Values estimated by a neural network for real and hypothetical materials (not first-principles results)

At the ML-r2SCAN+rVV10 with HSE06 band edges level, ML GaTe in contact with PtTe2 (remark: this method failed a lab check) shows an electron barrier of 0.79 eV.
According to ML-r2SCAN+rVV10, CsSrCoS3 (Cmcm) has a hole mass of 2.31 m_e.